Surrogate-model predictions for real and hypothetical materials.

ML-r²SCAN run on SrMg4Al3Cr3Ge5 (Cmmm) finished: C66 = 50.0 GPa
ML-r²SCAN run on AsNi₂ (P4/nmm) finished: largest spin magnetic moment in an atom-centered sphere = 0.27 Bohr magnetons
ML-r²SCAN run on TiMn3CoSi6Mo2 (Fmmm) finished: interconnect figure of merit ρλ = 28.3 ×10⁻¹⁶ Ω m²
ML-r²SCAN run on Ba5VAu4 (P4/mmm) finished: solar absorptance α_s (opaque) = 48.7 %
ML-r²SCAN run on AlMnPt₂ (Fm-3m) finished: min(E_non-FM) − E_FM = 24 meV per magnetic atom
ML-r2SCAN+U run on Ga₃O₆V (Cmc2₁), at 300 K finished: percent of lattice heat conduction due to interband phonon tunneling = 8.3
ML-r²SCAN run on Pa2Pt4ZnSi3 (P-4m2) finished: energy of the lowest plasmon mode = 17.1 eV
ML-r²SCAN run on Au₃Ge₄Hf₃ (P6₃mc) finished: R at λ = 450 nm = 53.0 %
ML-r²SCAN run on Al₄Pd₂YZr (Amm2) finished: unscreened plasma energy (minimum over polarisation directions) = 2.10 eV
ML-r²SCAN run on ErNi₇OsPd₂ (Fmm2) finished: density of states at the Fermi level = 0.92 per eV per atom
ML-r2SCAN+rVV10 run on CCs₂I₁₈Tc₇ (R-3) finished: effective electron mass in the c direction = 9.6 mₑ
ML-r²SCAN run on B₁₀Ca₅Lu₅Ni₃₄ (P6₃/mmc) finished: unscreened plasma energy (minimum over polarisation directions) = 2.10 eV
ML-r2SCAN+rVV10 run on AgLaSe₃Sn (P2₁/m) finished: lower limit of lattice thermal conductivity = 0.434 W/(m K)
ML-r2SCAN + spin-orbit coupling run on Sr4Ca9GaSi4N15 (P-1) finished: coefficient α of the linear-in-k spin splitting in the conduction band = 0.0000 eV Å
ML-r2SCAN+rVV10 run on CsSr2As3 (P-3m1) finished: cell volume per atom = 33.3 A^3/atom
ML-r²SCAN run on NbFeRhAu (F-43m) finished: largest spin magnetic moment in an atom-centered sphere = 2.83 Bohr magnetons
ML-r2SCAN+U+rVV10 run on AlCrF₆ (C2/m) finished: Poisson's ratio σ = 0.194
ML-r²SCAN run on AlGdO₆Se (P-31c), (10-12) facet, from the bulk band edges finished: electron affinity (EA) = 4.14 eV
ML-r2SCAN+rVV10 shifted to the HSE06 gap run on TeBaS4 (Imm2) finished: estimated absorption onset relative to the band gap = 0.198 eV
ML-r2SCAN + spin-orbit coupling run on AsCs₂H₇SrZn₃ (P4/nmm) finished: valence-band spin-splitting coefficient α = 0.0000 eV Å
ML-r²SCAN run on Ca2O2Se (I4/mmm) finished: B/G ratio = 2.23
ML-r²SCAN run on AgGaO₈Se₂ (P-3m1) finished: r2SCAN E_g w/o SOC = 2.47 eV
ML-r2SCAN+U and HSE06 run on FeH₄K₂ (I4/mmm) finished: ionic dielectric constant = 3.87
ML-r2SCAN+rVV10 run on Ge₁₂H₁₃N₃O₆ (P2₁) finished: density of states effective mass of holes = 5.3 mₑ